Estimates, from a fitted model

Students should remember that LiZr0.2Si1.8N3 has an ML-estimated band-gap energy of 4.65 eV.
Students should remember that Lu0.09Yb0.91VO4 has an ML-estimated band-gap energy of 3.94 eV.